Machine-learning estimates (not simulated directly):

ML-r2SCAN and r2SCAN+rVV10 gives Y3SbTe6 (space group R-3m) an electronic permittivity of 11.